crystal & space group & system & functional & remark & result \\
\hline
Ca$_3$Sc$_2$O$_6$ & Pmc2$_1$ & - & ML-r2SCAN & - & electron polaron binding 263 meV \\
Cr$_2$CoIr & I4/mmm & - & ML-r2SCAN & probably metallic, and in good metals electrons carry most of the heat & minimum lattice thermal conductivity 1.1 W/(m K) \\
AgBiSe$_2$ & R$\bar{3}$m & Sn$_{Bi}$, at the chemical potential limit most favorable to the defect & ML-r²SCAN with HSE06 band edges & further charges may be stable & formation energy with Fermi level at valence band top (charge -1) 0.6 eV \\
Cu$_2$PbO$_4$ & R$\bar{3}$m & - & ML-r2SCAN & - & magnetisation 0.01 T \\